PdVO4 (C2/m) | ML-r²SCAN+U | formation energy -1.48 eV per atom
amorphous Ge24P6S45Se25 | ML-r²SCAN with HSE06's shift (remark: a learned potential made the glass; this method failed a lab check) | predicted Tauc gap 2.10 eV
interface of MgSe0.625S0.375 with InP0.625As0.375, strained to InAs (001) | ML-HSE06 + spin-orbit coupling (remark: this method failed a lab check) | electron barrier from the first layer into the second -1.10 eV
TiO2 (P43212), V on Ti's site | an ML model of the study of a defect (r²SCAN, against HSE06's band edges) (remark: further charges may be stable) | defect's formation energy in mid-gap, under the growth that favours it -0.18 eV
Nd6HfO12 (R-3), Hf and Nd on each other's sites, charge: 0 | ML-r2SCAN | energy to exchange two nearby atoms 0.31 eV
ilmenite-structured ZnTiO3(0001)–Bi(0001) interface | ML-r²SCAN+rVV10 with HSE06 band edges | electron barrier 2.25 eV
Ca3Ga3TaGe2O14 (P321) | ML-r2SCAN | static dielectric constant 24.6
Li10AsPO2 (Cmmm) | ML-r²SCAN+rVV10 | electron effective mass 0.41 electron masses
hexagonal Hf(10-10) on monoclinic Ta2O5(100) | ML-r²SCAN+rVV10 (remark: this method failed a lab check) | work of separation 3.06 J/m²
Sr3SnTe4 (P4/mmm), As atom occupying a Sr lattice site (AsSr) | an ML model of the study of a defect (r²SCAN+rVV10, against HSE06's band edges) (remark: further charges may be stable) | defect's formation energy in mid-gap, under the growth that favours it 1.23 eV
monoclinic Cu2SiSe3(010) with a γ′-Cu3Al(001) overlayer | ML-r²SCAN+rVV10 with HSE06 band edges (remark: this method failed a lab check) | electron barrier 0.67 eV
KTa0.75Nb0.25O3/NaSbO3 on BaHf0.25Sn0.75O3(001) | an ML model of a dielectric-dependent hybrid + spin-orbit coupling (remark: this method failed a lab check) | electron barrier from the first layer into the second -1.27 eV
CaAgZn2 (Cmcm) | ML-r2SCAN (remark: without LO-TO splitting) | highest zone-center phonon 199 cm⁻¹
a-Ge18Sb3Se79 | ML-r²SCAN with HSE06's shift (remark: a learned potential made the glass; this method failed a lab check) | predicted Tauc gap 1.67 eV
amorphous La55Si40Sr5 oxide | an ML model of a learned potential | density 4.89 g/cm³
PdIn contact on InP(100) | ML-r2SCAN | interface energy 0.82 J/m²